Sr5Zn4Ge [P4/mmm, #123] by ML-r2SCAN meta-GGA → elastic tensor component C66 23.1 GPa
LaTaZn [P4/nmm, #129] by ML-r2SCAN meta-GGA → elastic tensor component C66 43.5 GPa
Ca2AuRh [P21/m] by ML-r2SCAN meta-GGA → elastic tensor component C66 29.3 GPa
C6H4AuN5 [P-1] by ML-r2SCAN+rVV10 → elastic tensor component C66 8.7 GPa
Sr2Mg4Ge3Bi [P-4m2, #115] by ML-r2SCAN meta-GGA → elastic tensor component C66 26.8 GPa
FGe2 [P21/c, #14] by ML-r2SCAN meta-GGA → elastic tensor component C66 21.5 GPa
Cr6Si2SbTe3 [C2/m, #12] by ML-r2SCAN+rVV10 → elastic tensor component C66 43.0 GPa
C21H14BrNO [P-1, #2] by ML-r2SCAN+rVV10 → elastic tensor component C66 6.1 GPa
Eu3In2SnN3 [Cmcm, #63] by ML-r2SCAN meta-GGA → elastic tensor component C66 44.5 GPa
Ba2GeTi3O10 [P21, #4] by ML-r2SCAN meta-GGA → elastic tensor component C66 57.5 GPa
Ba4Hf3O10 [I4/mmm, #139] by ML-r2SCAN meta-GGA → elastic tensor component C66 82.4 GPa
CaIrSb6 [P4/mmm] by ML-r2SCAN meta-GGA → elastic tensor component C66 25.5 GPa